Estimates, from a fitted model

Columns: ML-estimated volume per atom [Å³/atom]; ML-estimated thermal conductivity [W m⁻¹ K⁻¹]; ML-estimated highest phonon frequency ω_max [cm-1]
Ca3Mn2P2H4HgO14 = 11.09 1.4 2132
Be3 N1 Nb3 = 11.52 31 839
KC5ON1.2Cl4.8H5 = 15.45 1.2 3118
PrCa0.85Ba0.15NiO4 = 12.53 2.6 653
Cd1 Hg2 S3 = 25.1 1.3 315
As1 Cs6 I1 O5 = 30.3 0.60 703
Bi2 Mg2 Sr1 = 31.6 3.8 223
Al2 As1 Ba1 Ca5 N5 = 17.49 1.7 689
GdPdPb = 22.9 7.3 168
DyH3C2NCl3 = 16.62 1.3 2831
Rb3Nb3V2Br15 = 29.8 0.72 301
Be2 Ge1 Ho2 O7 = 10.87 4.4 936
Yb0.04Ce0.96Ru4Ga6 = 15.67 5.1 304
C2 O1 W2 = 11.07 24 926
yttrium(III) selenide = 27.8 2.6 224
Ni2AlN2F (space group Pnma) = 9.94 7.7 808
Sr4AsSbO = 28.8 1.1 319
Tl2Pt0.9Ba0.1C4N4 (space group P21/c, no. 14) = 20.1 1.7 2273
Ca2 Nb1 O6 Sm1 (space group C2/m, no. 12) = 13.41 2.0 756
Ga1 Nb1 Rh2 = 14.68 12 216
Ca2 Ce1 O6 Pt1 = 12.76 3.4 683
KH6Si2Se2NO4 = 13.41 1.1 2805
CuSb3H7C4BrO4 = 13.91 1.5 3030
O2 Pb2 Se3 Sn1 = 23.0 0.8 517